Machine-learning estimates, not calculations

ML-predicted HSE06 predicts that Sb_In–Ge_Zn in indium gallium zinc oxide (InGaZnO₄) (P2/m) (chemically ordered alloy) has an Eb (energy cost of separating the pair) for Ge_Zn•• + Sb_In•• + 2 e⁻ ⇌ (Ge_Zn-Sb_In)•• of -0.91 eV.
surrogate r2SCAN gives bromine diffusing interstitially in beryllium oxide (BeO) (P6₃mc) (wurtzite, singly positive) a migration barrier of 1.86 eV.
estimated HSE06 predicts that W_Al–Li_Al in alpha-Al₂O₃ has an Eb (energy cost of separating the pair) for neutral defects of 8 eV.
estimated HSE06 predicts that Zn_Si–B_C in 4H-SiC (P6₃mc) (remark: shallow levels aren't counted) has a (-2/-3) CTL above the VBM of 2.82 eV.
surrogate HSE06 gives Nb_Ga–Be_Ga in wurtzite GaN (P6₃mc) (remark: shallow levels aren't counted) a (+1/0) CTL above the VBM of 2.56 eV.
surrogate HSE06 predicts that Si on Ti's site next to a vacancy of O in tetragonal SrTiO3 (I4/mcm) has an Eb (energy cost of separating the pair) for Fermi level at the host's own trapped hole's level of 0.08 eV.
estimated HSE06 gives Sb_Si–Ge_Si in alpha-quartz SiO₂ (P3₂21) an Eb (energy cost of separating the pair) for Ge_Si× + Sb_Si• ⇌ (Ge_Si-Sb_Si)• of -0.01 eV.
ML-estimated HSE06 predicts that Hᵢ–Sb_Ge in zincblende SiGe (F4̄3m) (chemically ordered alloy) has an Eb (energy cost of separating the pair) for EF at the CBM of 0.63 eV.
estimated HSE06 predicts that Cᵢ–C_Ge in diamond-cubic Ge (Fd3̄m) (remark: shallow levels aren't counted) has a (0/-1) CTL above the VBM of 0.73 eV.
ML-estimated HSE06 predicts that a rhenium substitutional on tin complexed with a tellurium substitutional on oxygen in rutile tin(IV) oxide (P4_2/mnm, tetragonal) has an Eb (energy cost of separating the pair) for Re_Sn• + Te_O× ⇌ (Re_Sn-Te_O)• of 0.48 eV.
estimated HSE06 predicts that Fᵢ–Ge_Ga in beta-Ga₂O₃ has an Eb (energy cost of separating the pair) for neutral defects of 3.29 eV.
ML-estimated r2SCAN gives diffusion of zinc-site tin via zinc vacancies in zinc selenide (ZnSe) (F4̄3m) (zinc-blende, net charge 0) a migration barrier of 1.64 eV.
ML-HSE06 predicts that Feᵢ–Lu_Al in wurtzite AlN has an Eb (energy cost of separating the pair) for EF at the CBM of 0.43 eV.
ML-predicted HSE06 predicts that Feᵢ–O_N in sinoite (Si₂N₂O) has an Eb (energy cost of separating the pair) for O_N′ + Feᵢ× ⇌ (O_N-Feᵢ)′ of 1.44 eV.
ML-estimated HSE06 predicts that Mnᵢ–Sc_Mg in magnesium oxide (MgO) (Fm3̄m) (remark: shallow levels aren't counted) has a (+4/+3) CTL above the VBM of 1.14 eV.
ML-predicted r2SCAN predicts that diffusion of nitrogen-site beryllium via nitrogen vacancies in tantalum nitride (TaN) (P6̄m2) (WC-type) has a migration barrier of 4.35 eV.
surrogate r2SCAN predicts that Ni migration by the interstitial mechanism in Si (Fd-3m) (diamond-cubic, charge +1) has a migration barrier of 0.14 eV.
ML-estimated HSE06 gives Cᵢ–As_O in rutile GeO₂ (P4₂/mnm) an Eb (energy cost of separating the pair) for As_O••• + Cᵢ•••• ⇌ (As_O-Cᵢ)••••••• of -2.03 eV.
ML-HSE06 gives V_Ga–Sb_Ga in zincblende GaAs (F4̄3m) an Eb (energy cost of separating the pair) for Sb_Ga•• + V_Ga′′′ ⇌ (Sb_Ga-V_Ga)′ of 1.71 eV.
ML-predicted HSE06 gives Naᵢ–Lu_Hf in monoclinic HfO₂ (P2₁/c) an Eb (energy cost of separating the pair) for Lu_Hf× + Naᵢ• ⇌ (Lu_Hf-Naᵢ)• of 0.13 eV.
ML-estimated HSE06 gives V_O–Ga_In in bixbyite In₂O₃ an Eb (energy cost of separating the pair) for Ga_In× + V_O•• ⇌ (Ga_In-V_O)•• of 0.49 eV.
surrogate HSE06 predicts that Cᵢ–Li_Zr in monoclinic ZrO₂ (P2₁/c) (remark: shallow levels aren't counted) has a (-1/-2) CTL above the VBM of 3.65 eV.
ML-HSE06 gives Cuᵢ–Sn_C in C (Fd3̄m) an Eb (energy cost of separating the pair) for Sn_C× + Cuᵢ× ⇌ (Sn_C-Cuᵢ)× of 0.05 eV.
ML-predicted HSE06 gives Sc on Hf's site next to a vacancy of Zr in HfZrO4 (Pc) (an ordered alloy) an Eb (energy cost of separating the pair) for neutral defects of 0.74 eV.
ML-predicted HSE06 gives Niᵢ–Ge_Zn in wurtzite ZnO (remark: shallow levels aren't counted) a (+2/+1) CTL above the VBM of 2.13 eV.
ML-estimated HSE06 gives B_Mo–Al_Mo in molybdenite (MoS₂) (P6₃/mmc) (remark: shallow levels aren't counted) a (-2/-3) CTL above the VBM of 0.97 eV.
estimated HSE06 predicts that V_Si–Zn_Si in hafnon (HfSiO₄) (remark: shallow levels aren't counted) has a (0/-1) CTL above the VBM of 1.73 eV.
ML-predicted HSE06 gives V_Sc–As_O in bixbyite Sc₂O₃ (remark: shallow levels aren't counted) a (-2/-3) CTL above the VBM of 3.88 eV.
surrogate HSE06 predicts that Sn_Zn–Br_S in zincblende ZnS has an Eb (energy cost of separating the pair) for neutral defects of 0.73 eV.
ML-HSE06 predicts that Ga on Se's site next to Ta on W's site in 2H-WSe2 (P63/mmc) (remark: shallow levels aren't counted) has a (0/-1) CTL above the VBM of 0.69 eV.
estimated HSE06 predicts that F migration by the interstitial mechanism in TiO2 (P42/mnm) (rutile, charge +1) has a migration barrier of 1.97 eV.
ML-predicted HSE06 predicts that Si on F's site next to interstitial Co in CaF2 (Fm-3m) (remark: shallow levels aren't counted) has a (+4/+2) CTL above the VBM of 3.54 eV.